Estimates from a network trained on simulations for real and hypothetical materials (not first-principles results)

| compound | space group | case | theory | remark | result |
|---|---|---|---|---|---|
| V3Si/ZnSe(110) interface | - | - | ML-r2SCAN | - | interfacial energy 1.06 J/m2 |
| Al0.8125Ga0.1875As0.75Sb0.25/AlGaAs (Al content 37.5%) heterostructure on a (110) InAs substrate | - | - | ML-HSE06 + spin-orbit coupling | this method failed a lab check | valence band lineup (Al0.8125Ga0.1875As0.75Sb0.25 measured from Al0.375Ga0.625As) -0.06 eV |
| a-Y0.8B0.2O0.6N0.6/GaN | - | - | ML-r²SCAN with hybrid band edges | a learned potential made the glass; this method failed a lab check | conduction-edge offset (barrier for electrons) 0.91 eV |
| W2MoSe6 | P3m1 | at 300 K | ML-r²SCAN+rVV10 | - | isotopically pure lattice thermal conductivity 39 W/m·K |
| Ca8As2S5 | C2/m, #12 | As interstitial migration, ion charge: 1, path: the easiest | ML-HSE06 on a learned potential's paths | - | migration energy barrier 0.73 eV |
| Ag2SnTe2Se | Cmc2_1, #36 | Ag vacancy defect | ML-DD-RSH-CAM | further charges may be stable | acceptor ionization energy (0/−1) 0.04 eV |
| Cs17AuSe7S14O16 | C2/c | - | ML-r²SCAN+rVV10 | - | predicted bandgap energy 1.71 eV |
| β-Al1.25In0.5Ga0.25O3/β-Al0.5In0.25Ga1.25O3 heterostructure on a (001) β-Ga2O3 substrate | - | - | an ML model of a dielectric-dependent hybrid + spin-orbit coupling | this method failed a lab check | valence band lineup (β-Al1.25In0.5Ga0.25O3 measured from β-Al0.5In0.25Ga1.25O3) -0.18 eV |
| amorphous As43Hf26Ga31 | - | - | ML-r²SCAN+rVV10 | a learned potential made the glass | E-modulus 76 GPa |
| Gd3Nb3Si3CN13 | P-1 | - | ML-r2SCAN | without LO-TO splitting | ω_max(Γ) 1661 cm-1 |
| Mo2B on Ge(110) | - | - | ML-r²SCAN with HSE06 band edges | this method failed a lab check | ΦBn 0.49 eV |
| Ti2Mn3Ge2P3Se15 | C2/c, #15 | (P_Se + Se_P) defect complex, charge: 0 | ML-r²SCAN+rVV10 | - | defect formation energy E_form of a closely spaced antisite pair 1.68 eV |
| P6_222 NbSi2(0001) on a F-43m HoAuSn(110) substrate | - | - | ML-r²SCAN+rVV10 with HSE06 band edges | this method failed a lab check; 4f levels left out | ΦBn 0.13 eV |
| Tb2GeB2O8 | Pbcn | - | ML-HSE06 | 4f levels left out | predicted bandgap energy 6.67 eV |
| Al3TaFe2 | P4/mmm | - | ML-r2SCAN | - | plasma frequency 3.20 eV |
| Pt impurity in HCP Co at T = 700 K | - | - | ML-r2SCAN | - | ΔG_seg (bulk → GB) -0.24 eV |